According to ML-r2SCAN+U, orthorhombic BeNiAl4O8 [Cmc21, #36] (remark: without LO-TO splitting) has a highest optical phonon frequency at Γ of 893 cm-1.
According to ML-r2SCAN+rVV10, monoclinic CsGd2CuTe4 [C2/m, #12] (remark: without LO-TO splitting) has a highest optical phonon frequency at Γ of 162 cm-1.
According to ML-r²SCAN, Ti11Mo2N16 [P6/mmm] (remark: without LO-TO splitting) has a highest optical phonon frequency at Γ of 730 cm-1.
According to ML-r2SCAN+rVV10, RbCeSnSe4 [P4/nbm] (remark: without LO-TO splitting) has a highest optical phonon frequency at Γ of 245 cm-1.
According to ML-r2SCAN+rVV10, triclinic Rb2LiTlGa2As3 [P-1, #2] (remark: without LO-TO splitting) has a highest optical phonon frequency at Γ of 319 cm-1.
According to ML-r2SCAN+rVV10, Cs4CdNi2SnBi2Br18 [Fmm2] (remark: without LO-TO splitting) has a highest optical phonon frequency at Γ of 220 cm-1.
At the ML-r²SCAN level, orthorhombic potassium stannate [Cmc21, #36] (remark: without LO-TO splitting) shows a highest optical phonon frequency at Γ of 698 cm-1.
At the ML-r2SCAN+rVV10 level, monoclinic InHfSbS5 [Cm, #8] (remark: without LO-TO splitting) shows a highest optical phonon frequency at Γ of 355 cm-1.
According to ML-r²SCAN, tetragonal Sr3Be2Cd3P3F7 [P4/nmm, #129] (remark: without LO-TO splitting) has a highest optical phonon frequency at Γ of 671 cm-1.
According to ML-r²SCAN, monoclinic AgThSi2O7 [C2, #5] (remark: without LO-TO splitting) has a highest optical phonon frequency at Γ of 1026 cm-1.
According to ML-r²SCAN, orthorhombic TlPd2F5 [Imma, #74] (remark: without LO-TO splitting) has a highest optical phonon frequency at Γ of 521 cm-1.
According to ML-r2SCAN+rVV10, C6H15F4NS [P-1] (remark: without LO-TO splitting) has a highest optical phonon frequency at Γ of 3300 cm-1.
According to ML-r²SCAN, cubic Ba6Si2O9S [Fm-3m, #225] (remark: without LO-TO splitting) has a highest optical phonon frequency at Γ of 921 cm-1.
According to ML-r²SCAN, hexagonal Mn5Al2Au3 [P63/mmc, #194] (remark: without LO-TO splitting) has a highest optical phonon frequency at Γ of 290 cm-1.
At the ML-r²SCAN level, orthorhombic CaBeHfSe4 [Imma, #74] (remark: without LO-TO splitting) shows a highest optical phonon frequency at Γ of 416 cm-1.
According to ML-r2SCANh, tetragonal MnSiGeSO4 [P4/m, #83] (remark: without LO-TO splitting) has a highest optical phonon frequency at Γ of 1064 cm-1.
At the ML-r²SCAN level, orthorhombic TlMoO2(PO4) [Fddd, #70] (remark: without LO-TO splitting) shows a highest optical phonon frequency at Γ of 1143 cm-1.
According to ML-r²SCAN, rhombohedral Sc2IrNb3O12 [R3c, #161] (remark: without LO-TO splitting) has a highest optical phonon frequency at Γ of 842 cm-1.
At the ML-r2SCAN+rVV10 level, tetragonal HgBeSe2 [P-4m2, #115] (remark: without LO-TO splitting) shows a highest optical phonon frequency at Γ of 485 cm-1.
At the ML-r²SCAN level, hexagonal ordered Ba0.25Ca0.75S [P63, #173] (remark: without LO-TO splitting) shows a highest optical phonon frequency at Γ of 303 cm-1.
According to ML-r²SCAN, rhombohedral MgBeSe2 [R-3m, #166] (remark: without LO-TO splitting) has a highest optical phonon frequency at Γ of 480 cm-1.
According to ML-r2SCAN+U, Li4Ni3Ti5O16 [Cm] (remark: without LO-TO splitting) has a highest optical phonon frequency at Γ of 781 cm-1.
According to ML-r²SCAN, monoclinic Rb2WO2F4 [Cm, #8] (remark: without LO-TO splitting) has a highest optical phonon frequency at Γ of 991 cm-1.
According to ML-r2SCAN+rVV10, BaSrBiI [R3m] (remark: without LO-TO splitting) has a highest optical phonon frequency at Γ of 125 cm-1.